Approximate values from a learned model for real and hypothetical materials.

When CsScSe2(10-11) surface (R-3m, #166) (from the bulk band edges) is calculated with ML-DFT-HSE06, the ionisation energy is 4.1 eV.